Sc4Pt5Tl in P4/mmm / ML-r²SCAN / resistivity × MFP along the best axis: 9 ×10⁻¹⁶ Ω m²
Tl4AgZn15 in P4/mmm / ML-r²SCAN / resistivity × MFP along the best axis: 9 ×10⁻¹⁶ Ω m²
Sc₂Ti₄Al₃C₃ in #15 / ML-r²SCAN / resistivity × MFP along the best axis: 17 ×10⁻¹⁶ Ω m²
MnCo₄Ni₈ in #12 / ML-r²SCAN / resistivity × MFP along the best axis: 8 ×10⁻¹⁶ Ω m²
YCu₄ZnAl₂ in #166 / ML-r²SCAN / resistivity × MFP along the best axis: 9 ×10⁻¹⁶ Ω m²
Pd₄Sb₃Al in #12 / ML-r²SCAN / resistivity × MFP along the best axis: 12 ×10⁻¹⁶ Ω m²
BaAu₃Ga₂ in #148 / ML-r²SCAN / resistivity × MFP along the best axis: 23 ×10⁻¹⁶ Ω m²
Sr₃Hf₉Mg₂V₃Ni₂₂ in #63 / ML-r²SCAN / resistivity × MFP along the best axis: 18 ×10⁻¹⁶ Ω m²
Ca₇YNi₈Ag₄ in #15 / ML-r²SCAN / resistivity × MFP along the best axis: 20 ×10⁻¹⁶ Ω m²
Y3Ga2Ge3 in Cmcm / ML-r²SCAN / resistivity × MFP along the best axis: 23 ×10⁻¹⁶ Ω m²
ORu2In2 in I4/mmm / ML-r²SCAN / resistivity × MFP along the best axis: 14 ×10⁻¹⁶ Ω m²
TiNb₂C in #65 / ML-r²SCAN / resistivity × MFP along the best axis: 8 ×10⁻¹⁶ Ω m²
Mg3HfV3 in P2/c / ML-r²SCAN / resistivity × MFP along the best axis: 23 ×10⁻¹⁶ Ω m²
Ag₆Al in #148 / ML-r²SCAN / resistivity × MFP along the best axis: 10 ×10⁻¹⁶ Ω m²
PdPtP in #62 / ML-r²SCAN / resistivity × MFP along the best axis: 14 ×10⁻¹⁶ Ω m²
NbRhNi₆ in #25 / ML-r²SCAN / resistivity × MFP along the best axis: 11 ×10⁻¹⁶ Ω m²
Ac₄BiCa₃ in #166 / ML-r²SCAN / resistivity × MFP along the best axis: 30 ×10⁻¹⁶ Ω m²
bismuth monotelluride in #194 / ML-r²SCAN / resistivity × MFP along the best axis: 15 ×10⁻¹⁶ Ω m²
Al₂Ir₂Sn in #15 / ML-r²SCAN / resistivity × MFP along the best axis: 25 ×10⁻¹⁶ Ω m²
Mg₈ZnGa₂ in #12 / ML-r²SCAN / resistivity × MFP along the best axis: 14 ×10⁻¹⁶ Ω m²
Li5Ge4 in Cmce / ML-r²SCAN / resistivity × MFP along the best axis: 17 ×10⁻¹⁶ Ω m²
ScRh₂Ir₆ in #12 / ML-r²SCAN / resistivity × MFP along the best axis: 8 ×10⁻¹⁶ Ω m²
Y2Cr3Ru3B4 in P2/m / ML-r²SCAN / resistivity × MFP along the best axis: 18 ×10⁻¹⁶ Ω m²
La₂NiCu₃Sn₄ in #115 / ML-r²SCAN / resistivity × MFP along the best axis: 14 ×10⁻¹⁶ Ω m²